These calculated values have been blurred a little, so none is exact

## Ti [P63/mmc], vacancy-mediated Si diffusion, hcp, on Ti's site, paired with a vacancy of Ti
approximate r2SCAN results
migration barrier (within the (0 0 1) plane): 1.07 eV

## YF3 [Pnma], interstitial Ga atoms carrying total charge +1, orthorhombic
approximate HSE06 results
diffusion barrier (along [0 1 0]): 0.51 eV

## silicon, O_Si–V_Si pair [-1], unpaired electrons: 1
approximate r2SCAN results
remark: The program warned of excitonic_instability at the lowest form or on the highest hop, so an electronic state may not be the lowest; In HSE06 the form with 3 unpaired electrons is 0.09 eV lower, and its own barrier is 2.28 eV
migration barrier (in all three dimensions): 1.45 eV

## Y2O3 [Ia-3], diffusing As interstitials [-1], bixbyite
approximate HSE06 results
migration barrier (in all three dimensions): 1.67 eV

## fluorite CaF2, +2 state of the Mo interstitial
approximate HSE06 results
remark: r2SCAN's barrier changed by -0.50 eV from the smaller supercell to the larger, so it may not be converged in the cell's size; The program warned of excitonic_instability at the lowest form or on the highest hop, so an electronic state may not be the lowest; At the highest saddle the closed shell isn't the lowest electronic state; If the spin changes on the way, to 2 unpaired electrons, the barrier in r2SCAN in the smaller cell could be as low as 3.77 eV; If the spin changes on the way, to 4 unpaired electrons, the barrier in r2SCAN could be as low as 2.74 eV; If the spin changes on the way, to 4 unpaired electrons, the barrier in HSE06 could be as low as 2.74 eV
kinetic barrier to long-range diffusion (in all three dimensions): 4.13 eV

## rhombohedral LaAlO3, interstitially diffusing Sb, q = +3
approximate r2SCAN results
migration energy (in all three dimensions): 1.69 eV

## GaAs, Sc(Ga) diffusing via V(Ga) carrying total charge -3, zinc-blende
approximate r2SCAN results
migration barrier (in all three dimensions): 1.93 eV

## zinc-blende ZnSe, Al(i), q = +1
approximate r2SCAN results
migration barrier (in all three dimensions): 1.14 eV

## bulk 2H-MoS2, interstitially diffusing Mg in charge state +2
approximate r2SCAN results
migration barrier (within the (0 0 1) plane): 1.06 eV

## Sc2O3 [Ia-3], interstitial Cl atom in charge state +1, bixbyite
approximate r2SCAN results
migration barrier (in all three dimensions): 2.01 eV

## BN [P63/mmc], interstitial O diffusion, hexagonal, charge -2
approximate r2SCAN results
migration barrier (within the (0 0 1) plane): 0.55 eV

## TaC, Ta-site Re with an adjacent Ta vacancy, rock-salt
approximate r2SCAN results
remark: The lowest form has the vacancy as far from the guest as the definition allows, so they may repel, and be kept together only by the definition
migration enthalpy (in all three dimensions): 4.45 eV

## SrTiO3 (strontium titanium oxide) [#140], interstitial vanadium diffusion, tetragonal, 5+ charge state
approximate DFT-r2SCAN results
3D migration energy barrier E_m: 1.85 eV

## AlAs, Fe_Al-V_Al pair in the -3 charge state, zinc-blende, unpaired electrons: 5
approximate r2SCAN results
migration barrier (in all three dimensions): 1.44 eV

## C [Fd-3m], interstitial Ag diffusion, diamond-cubic, charge 0, unpaired electrons: 3
approximate HSE06 results
remark: If the spin changes on the way, to 1 unpaired electrons, the barrier in r2SCAN could be as low as 4.51 eV; If the spin changes on the way, to 1 unpaired electrons, the barrier in HSE06 could be as low as 4.36 eV
long-range migration barrier (in all three dimensions): 5.84 eV

## GaP, diffusing Sb interstitials [+1], zinc-blende
approximate HSE06 results
migration barrier (in all three dimensions): 1.43 eV